ML-r2SCAN+rVV10 with HSE06 band edges predicts that 4H-structured SiC(11−20) covered by V(110) has an electron Schottky barrier of 1.3 eV.

ML-r2SCAN+rVV10 with HSE06 band edges gives layered boron nitride-structured BN(0001) covered by Cd(0001) an electron Schottky barrier of 2.7 eV.

ML-r2SCAN+rVV10 with HSE06 band edges gives Pb(111) on AlF3(11−20) (rhombohedral trifluoride structure) an electron Schottky barrier of 1.1 eV.

ML-r2SCAN+rVV10 with HSE06 band edges predicts that SrO(001) covered by CuAu(101) has an electron Schottky barrier of 2.8 eV.